Estimates for ideal, clean interfaces

[ML-estimated r2SCAN+rVV10] cubic LaTe(100) grown on D022 NbGa3(101): separation work = 1.51 J/m2